Surrogate-model predictions

With estimated r²SCAN, we obtain for O migration by the interstitial mechanism in InP (F-43m) (zinc-blende, charge -2) a migration barrier of 1.86 eV.
With ML-r²SCAN, we obtain for Fe migration by the interstitial mechanism in MgO (Fm-3m) (rock-salt, charge +3) a migration barrier of 0.99 eV.
Calculations on interstitial N diffusion in hcp cobalt (P6<sub>3</sub>/mmc, no. 194) with estimated r²SCAN yield a migration barrier of 1.07 eV.
Calculations on diffusion of Pt-site O via Pt vacancies in fcc platinum (Fm-3m, no. 225) with surrogate r²SCAN yield a migration barrier of 0.72 eV.
With estimated r²SCAN, we obtain for Br migration by the interstitial mechanism in In2O3 (Ia-3) (bixbyite, charge +3) a migration barrier of 1.41 eV.
With ML-predicted r²SCAN, we obtain for interstitial Ca diffusion in 4H-silicon carbide (P6<sub>3</sub>mc, no. 186) (q = +2) a migration barrier of 2.39 eV.
With estimated r²SCAN, we obtain for interstitial Ga diffusion in fluorite-type calcium fluoride (Fm-3m, no. 225) (q = +1) a migration barrier of 1.1 eV.
With surrogate HSE06, we obtain for interstitial Co diffusion in zinc blende ZnSe (F-43m, no. 216) (q = +1) a migration barrier of 0.44 eV.
With ML-estimated r²SCAN, we obtain for interstitial P diffusion in ordered crystalline IGZO (P2/m, no. 10) (q = +1) a migration barrier of 1.11 eV.
With ML-r²SCAN, we obtain for I migration by the interstitial mechanism in Al2O3 (R-3c) (corundum, charge -1) a migration barrier of 1.62 eV.
Calculations on interstitial Sn diffusion in zinc blende gallium antimonide (F-43m, no. 216) (q = 0) with ML-estimated r²SCAN yield a migration barrier of 0.82 eV.
Calculations on interstitial Ti diffusion in diamond-cubic germanium (Fd-3m, no. 227) (q = 0) with estimated r²SCAN yield a migration barrier of 1.1 eV.
Calculations on Br migration by the interstitial mechanism in AlN (P63mc) (wurtzite, charge +3) with ML-estimated r²SCAN yield a migration barrier of 1.93 eV.
Calculations on W migration by the vacancy mechanism in Ga2O3 (C2/m) (β-phase, on Ga's site, paired with a vacancy of Ga, charge -2) with ML-r²SCAN yield a migration barrier of 2.89 eV.
Calculations on Ge migration by the vacancy mechanism in BAs (F-43m) (zinc-blende, on B's site, paired with a vacancy of B, charge +2) with ML-predicted r²SCAN yield a migration barrier of 4.19 eV.
With estimated r²SCAN, we obtain for interstitial Se diffusion in β-silicon nitride (P6<sub>3</sub>/m, no. 176) (q = -2) a migration barrier of 0.33 eV.
Calculations on Sn migration by the interstitial mechanism in LiTaO3 (R3c) (rhombohedral, charge 0) with surrogate r²SCAN yield a migration barrier of 1.01 eV.
Calculations on Cr migration by the interstitial mechanism in ZrO2 (P21/c) (monoclinic, charge +2) with ML-predicted HSE06 yield a migration barrier of 2.58 eV.
Calculations on Te migration by the vacancy mechanism in SrTiO3 (I4/mcm) (tetragonal, on O's site, paired with a vacancy of O, charge +2) with ML-predicted r²SCAN yield a migration barrier of 1.57 eV.
Calculations on diffusion of N-site Co via N vacancies in WC-type tantalum nitride (P-6m2, no. 187) with estimated r²SCAN yield a migration barrier of 4.79 eV.
Calculations on interstitial S diffusion in wurtzite beryllium oxide (P6<sub>3</sub>mc, no. 186) (q = +2) with ML-predicted HSE06 yield a migration barrier of 1.94 eV.
With ML-estimated r²SCAN, we obtain for diffusion of Ti-site Au via Ti vacancies in C54 titanium disilicide (Fddd, no. 70) a migration barrier of 4.33 eV.
Calculations on interstitial Al diffusion in zinc blende boron nitride (F-43m, no. 216) (q = -1) with ML-estimated HSE06 yield a migration barrier of 2.67 eV.
Calculations on diffusion of Y-site Nb via Y vacancies in rhombohedral yttrium oxyfluoride (R-3m, no. 166) (q = -1) with ML-estimated r²SCAN yield a migration barrier of 3.46 eV.